Estimates, from a fitted model

# ML-estimated formation enthalpy per atom [eV/atom]; ML-estimated bulk modulus [GPa]; ML-estimated shear modulus μ [GPa]; ML-estimated melting point T_m [kelvin]; ML-estimated thermal conductivity [W/(m K)]
LaIn2, -0.58, 56, 33.2, 1544, 8.8
Rh2VGa, -0.54, 214, 90, 1688, 8.6
cubic OSTi (P213), -2.33, 127, 49.7, 1585, 3.88
BaTiGaO4F, -3.13, 100, 52, 1634, 2.11
Cs2Nd2Nb2O9, -3.11, 85, 39.5, 1808, 1.26
Pr2Ge2O7, -2.89, 126, 53, 1709, 2.16
Gd2Sb3F15, -3.15, 44.5, 21.5, 796, 0.90
Ga2Ge2S7, -0.65, 28.5, 17.5, 1066, 2.42
CuI2, -0.23, 17.6, 8.8, 649, 1.48
CsDy2Cl7, -2.58, 21.3, 10.5, 989, 0.71
Ba2CH3Cl4, -1.63, 25.6, 10.7, 778, 1.27
LaGa3, -0.59, 67, 39.4, 1394, 22.4
Pd3Ge, -0.49, 176, 55, 1407, 3.82
AuBrO2, -0.15, 39.4, 16.4, 639, 4.07
SiPt3, -0.59, 242, 67, 1560, 5.4
ErH3, -0.62, 90, 56, 1383, 6.7
Zn2SeH2O5, -1.31, 47.5, 23.6, 813, 1.39
Rb2ReBr6, -1.23, 14.8, 7.1, 874, 0.65
PtI2, -0.16, 21.7, 10.3, 798, 2.54
Y4Al23Ge6, -0.30, 77, 36.2, 1122, 28.4
BaRuSeO6, -1.62, 75, 32.6, 1309, 3.00
Nb2FeIr, -0.30, 258, 92, 1944, 9.7
YbAgAs4O12, -1.72, 76, 33.8, 1251, 3.23
Rb3SmCr4O9, -2.45, 108, 55, 1992, 2.36